These calculated values have been blurred a little, so none is exact

Q: What does approximate HSE06 give for a Hf monovacancy adjacent to an O monovacancy in polar orthorhombic hafnium dioxide [Pca2$_1$] (remark: v_Hf–v_O(-6) may not be converged; v_Hf(-4) may not be converged; v_Hf can rearrange into a lower defect)?
A: The binding energy of the complex for V$_{\mathrm{Hf}}^{4-}$ + V$_{\mathrm{O}}^{2-}$ ⇌ (V$_{\mathrm{Hf}}$-V$_{\mathrm{O}}$)$^{6-}$ (> 0 is attractive) is -0.51 eV.

Task: estimate the approximate HSE06 result for Ta at the Zr position adjacent to an O monovacancy in monoclinic zirconium oxide.
Answer: binding energy of the complex for E$_F$ at the CBM (> 0 is attractive) 0.86 eV

Q: What does approximate HSE06 give for Sc on Si's site next to interstitial O in 4H-SiC [P63mc]?
A: The binding energy of the complex for Sc$_{\mathrm{Si}}^{0}$ + O$_{\mathrm{i}}^{0}$ ⇌ (Sc$_{\mathrm{Si}}$-O$_{\mathrm{i}}$)$^{0}$ (> 0 is attractive) is 1.8 eV.